Within ML-DFT (r2SCAN), LaSe2F (C2/m) is found to have an electron effective mass m* of 0.40 m0.
Within ML-r2SCAN+rVV10, C16H6PdBa10 (P21/c) is found to have an electron effective mass m* of 1.45 m0.
La<sub>3</sub>MoO<sub>6</sub> (P6<sub>3</sub>/mcm) was studied in ML-DFT (r2SCAN), where its electron effective mass m* equals 1.22 m0.
Within ML-DFT (r2SCAN), AgHg<sub>2</sub>PO<sub>4</sub> (Pbam) is found to have an electron effective mass m* of 0.42 m0.
Within ML-r2SCAN+rVV10, Ag<sub>3</sub>NbSe<sub>3</sub>S (R3m) is found to have an electron effective mass m* of 1.69 m0.
NaLaZrGeO<sub>6</sub> (P2<sub>1</sub>) was studied in ML-DFT (r2SCAN), where its electron effective mass m* equals 1.65 m0.
Within ML-DFT (r2SCAN), KAl<sub>9</sub>O<sub>14</sub> (P2<sub>1</sub>/c) is found to have an electron effective mass m* of 0.46 m0.
SrMgCo2F8 (Pnma) was studied in ML-r2SCAN+U, where its electron effective mass m* equals 37 m0.
Tl<sub>3</sub>UPu<sub>2</sub>S<sub>6</sub> (C2/m) was studied in ML-r2SCAN+rVV10, where its electron effective mass m* equals 8.6 m0.
Within ML-r2SCAN+rVV10, (PH<sub>4</sub>)<sub>2</sub>BeF<sub>4</sub> (Cmcm) is found to have an electron effective mass m* of 0.87 m0.
Bi<sub>6</sub>Ni<sub>3</sub>Fe<sub>4</sub>O<sub>24</sub> (P3) was studied in ML-r2SCAN+U, where its electron effective mass m* equals 0.35 m0.
Within ML-DFT (r2SCAN), PdP<sub>2</sub>O<sub>7</sub> (P2<sub>1</sub>/c) is found to have an electron effective mass m* of 1.50 m0.
Within ML-r2SCAN+rVV10, N<sub>34</sub>H<sub>20</sub>F<sub>4</sub>O<sub>2</sub> (P-1) is found to have an electron effective mass m* of 16.5 m0.
Ba<sub>13</sub>Hf<sub>2</sub>Ge<sub>2</sub>N<sub>14</sub> (P-4m2) was studied in ML-DFT (r2SCAN), where its electron effective mass m* equals 0.57 m0.
Within ML-DFT (r2SCAN), Sr2Cu2SnSe5 (C2/m) is found to have an electron effective mass m* of 0.35 m0.
RbTl2F3 (Cmc21) was studied in ML-r2SCAN+rVV10, where its electron effective mass m* equals 0.71 m0.